Estimated by a model fitted to DFT

| Crystal | Functional | Remark | Work of separation [J/m²] |
|---|---|---|---|
| rhombohedral Zr3O(0001) grown on orthorhombic Si2N2O(100) | surrogate r2SCAN+rVV10 | this method failed a lab check: work of separation | 4 |
| cubic SrTiO3(110) grown on orthorhombic Pb2OClF(010) | surrogate r2SCAN+rVV10 | - | 0.7 |
| cubic CoSi2(111) grown on α-Li2O(111) | surrogate r2SCAN+rVV10 | this method failed a lab check: work of separation | 0.6 |
| Fm-3m ErSb(100) on Pm-3m Ni3Ge(111) | surrogate r2SCAN+rVV10 | - | 2.1 |
| P6/mmm TaB2(10-11) on Pnma TlF3(010) | surrogate r2SCAN+rVV10 | this method failed a lab check: work of separation | 2.5 |
| rhombohedral Ga2O3(0001) grown on hexagonal BaAgP(0001) | surrogate r2SCAN+rVV10 | - | 1.3 |
| monoclinic NbSe3(001) grown on hexagonal close-packed Os(0001) | surrogate r2SCAN+rVV10 | - | 2 |
| trigonal HfTe2(0001) grown on hexagonal Ho(10-11) | surrogate r2SCAN+rVV10 | - | 1.6 |